Rough figures, taken from calculations and perturbed at random

cubic yttrium sesquioxide (Ia3̄), H–vacancy defect pair (Hᵢ–V_Y); approximate hybrid DFT (HSE06) (remark: the host may rearrange around v_Y–H_i(+2); the host may rearrange around v_Y–H_i(+1)); transition level below conduction band (+2/+1): 5.31 eV
c-elemental silicon, N–Ge defect pair (Nᵢ–Ge_Si); approximate hybrid DFT (HSE06); transition level below conduction band (+1/0): 0.39 eV
m-zirconium(IV) oxide, Y–Nb defect pair (Y_Zr–Nb_Zr); approximate hybrid DFT (HSE06); transition level below conduction band (0/-1): 1.14 eV
tetragonal tin(II) oxide, N–Ga defect pair (N_O–Ga_Sn); approximate hybrid DFT (HSE06); transition level below conduction band (0/-2): -0.07 eV